At the ML-PBEsol+SOC level, monoclinic Mg4Ag4Ga3 (space group C2/m) shows a ρ(300 K) of 13.4 uOhm cm.